Estimates for ideal, clean interfaces

1. I4/mmm OsAl2(001) on I4/mmm CaO2(001): estimated r²SCAN+rVV10 W_sep 7.29 J m⁻²
2. Fd-3m LuRh2(100) on Fm-3m PbS(100): estimated r²SCAN+rVV10 (remark: this method failed a lab check: work of separation) W_sep 1.99 J m⁻²
3. Fm-3m ScB12(100) on Fd-3m LaRh2(100): estimated r²SCAN+rVV10 W_sep 3.63 J m⁻²
4. tetragonal ditantalum boride (001) covered by tetragonal iron platinum (001): estimated r²SCAN+rVV10 W_sep 5.32 J m⁻²
5. orthorhombic calcium titanate (010) covered by orthorhombic chrome carbide (001): estimated r²SCAN+rVV10 (remark: this method failed a lab check: work of separation) W_sep 2.9 J m⁻²
6. tetragonal PdHg (101) covered by tetragonal titanium trialuminide (112): estimated r²SCAN+rVV10 W_sep 2.68 J m⁻²
7. Fm-3m Al(100) on Cmcm InVO4(010): estimated r²SCAN+rVV10 (remark: this method failed a lab check: work of separation) W_sep 1.69 J m⁻²
8. tetragonal thallium indium ditelluride (110) covered by hexagonal beryllium oxide (10-10): estimated r²SCAN+rVV10 W_sep 0.33 J m⁻²
9. rhombohedral RbSmO2 (10-14) covered by tetragonal thallium monoselenide (100): estimated r²SCAN+rVV10 W_sep 0.74 J m⁻²
10. Sr(001) on S-ended Ti2SC(0001) (211 MAX structure): estimated r²SCAN+rVV10 (remark: this method has passed no lab check, and failed one on pairs that react) W_sep 2.29 J m⁻²
11. trirutile magnesium antimonate (100) covered by CsCl-type TiRe (100): estimated r²SCAN+rVV10 (remark: this method failed a lab check: work of separation) W_sep 4.17 J m⁻²
12. rhombohedral RbNdS2 (0001) covered by hexagonal tungsten disulfide (0001): estimated r²SCAN+rVV10 W_sep 0.21 J m⁻²
13. I4/mcm Hf2Si(101) on P63/mmc PtSb(10-10): estimated r²SCAN+rVV10 W_sep 2.69 J m⁻²
14. P-6m2 LiPd(0001) on F-43m ScNiBi(110): estimated r²SCAN+rVV10 (remark: this method failed a lab check: work of separation) W_sep 2.32 J m⁻²
15. orthorhombic BiTi8O7 (010) covered by tetragonal CoGa3 (111): estimated r²SCAN+rVV10 W_sep 1.61 J m⁻²
16. orthorhombic magnesium tetraboride (101) covered by cubic cadmium selenide (110): estimated r²SCAN+rVV10 W_sep 1.36 J m⁻²